Formula, Symmetry, Functional, Elastic constant (C66) [GPa]
Al2Se2Te, Imm2, ML-r2SCAN+rVV10 and r2SCAN, 11.9
Ba2BeSi2O7, P-421m, ML-r²SCAN, 55.7